Crystal  Symmetry  System  Method  Remark  Result
Li3Be2P16N29  Pnma  -  ML-r²SCAN  without LO-TO splitting  highest phonon wavenumber at q = 0 (without LO–TO splitting) 1364 cm-1
monoclinic lutetium oxycarbonate (Lu2O2(CO3))  C2/c  (11-1) face, from the bulk band edges  ML-r²SCAN  -  ionization energy 6.76 eV
trigonal Ga35BN36  P3m1  -  ML-r²SCAN  without LO-TO splitting  highest phonon wavenumber at q = 0 (without LO–TO splitting) 776 cm-1
cubic Mg2RhAu intermetallic  Fm-3m  -  ML-r²SCAN  -  shear modulus G 37.6 GPa
a-Ni–B (47 at.% Ni and 53 at.% B)  -  -  ML-r²SCAN  a learned potential made the glass  energy of formation -0.09 eV/atom
Rb6OSe2  P-3m1  -  ML-r²SCAN  -  shear modulus G 8.6 GPa
CoAl contact to 6H-SiC(0001)  -  -  ML-r2SCAN with HSE06 band edges  this method failed a lab check  Φ_Bn 1.09 eV
Zr3Ge(100)/BaTiSi3O9(11-20)  -  -  ML-r2SCAN+rVV10 with HSE06 band edges  this method failed a lab check  Φ_Bn 0.68 eV
La0.5Y0.5InO3/LaScO3 on K0.5Na0.5NbO3(001)  -  -  an ML model of a dielectric-dependent hybrid + spin-orbit coupling  this method failed a lab check  ΔE_v (La0.5Y0.5InO3 relative to LaScO3) 0.14 eV
amorphous Ge28Sb35Se37  -  -  ML-r²SCAN  a learned potential made the glass  static relative permittivity ε_r 27.5
In0.125Al0.875N/Al0.75Ga0.25N on GaN(0001)  -  -  ML-HSE06 + spin-orbit coupling  this method failed a lab check  ΔE_c (Al0.75Ga0.25N relative to In0.125Al0.875N) 0.29 eV
LaSiBO5  P31  neutral O vacancy, O-rich  ML-r²SCAN  -  E_form 5.77 eV